Properties predicted by machine learning for materials that may not exist:

With ML-r²SCAN, we obtain for orthorhombic ScNiRhPt in Pmmm, no. 47 a ΔHf of -0.76 eV per atom.
With ML-r²SCAN+U, we obtain for monoclinic LiMn(SO₄)₂ in C2/m, no. 12 a mh of 5.5 m_0.